crystal  method  remark  work of separation [J/m2]
P-3m1 Sb2Te(0001) on P4/mmm PdHg(110)  ML-r2SCAN+rVV10  this method failed a lab check  1.03